Values estimated by a neural network for possibly hypothetical materials.

SnBO3 [R-3c]; ML-HSE06, on the structure from r2SCAN+U; electronic dielectric constant 3.89
rhombohedral intermetallic ThSc2Fe9 [R-3m], (01-15)-oriented surface; ML-DFT-r2SCAN; surface energy per unit area 2.02 J m⁻²
tetragonal Sn(110) on a hexagonal Ru(10-11) substrate, coincidence cell 3; ML-r2SCAN+rVV10 (remark: this method failed a lab check); ideal work of separation 3.42 J m⁻²
cubic ordered Sc0.2In0.8N [F-43m], (110)-oriented surface, from the bulk band edges; ML-DFT-HSE06; E_vac − E_VBM 5.62 eV
trigonal ordered Mo2Si0.5Ge0.5 [P-31m]; ML-DFT-r2SCAN; modulus of elasticity in shear 126 GPa
MgTiO(BO3) [P21/c]; ML-r2SCAN+U and HSE06; static ε_r 9.9
cubic MgS (magnesium sulfide) [Fm-3m], Al_Mg center, growth conditions giving the lowest defect formation energy; ML-r2SCAN with HSE06 band edges (remark: further charges may be stable); defect formation energy at mid-gap 0.06 eV
amorphous Si39Ge32Zn29 oxide; ML-r2SCAN+rVV10 (remark: a learned potential made the glass); ρ 3.54 g/cc
rhombohedral Rb2K2BeAs2 (rubidium potassium beryllium arsenide) [R-3m]; ML-r2SCAN+rVV10; predicted band gap E_g 1.07 eV
tetragonal La1 N1 O1 V1 [P4/nmm], (101)-oriented surface; ML-DFT-r2SCAN; surface energy per unit area 1.16 J m⁻²
Hf24ZrCo2Ir6Au3 [I4/mmm]; ML-DFT-r2SCAN; formation energy per atom -0.53 eV per atom
trigonal LaTiNi2Ge2 (lanthanum titanium nickel germanide) [P-3m1], (0001)-oriented surface; ML-DFT-r2SCAN; surface energy per unit area 1.45 J m⁻²
beta-W, P as a dilute alloying solute; ML-DFT-r2SCAN; dissolution energy from the elemental solute 0.88 eV
monoclinic Ge1 O6 Sc2 Zn1 [P21/m]; ML-DFT-r2SCAN; average electron effective mass 0.51 m_0
chalcopyrite BeGeP2, Sb_Ge center, growth conditions giving the lowest defect formation energy; ML-r2SCAN with HSE06 band edges (remark: further charges may be stable); defect formation energy at mid-gap 1.13 eV
Pm-3m BaZrO3(110) on Fm-3m Na2Se(111); ML-r2SCAN+rVV10 with HSE06 band edges; valence band offset (BaZrO3 relative to Na2Se) -1.83 eV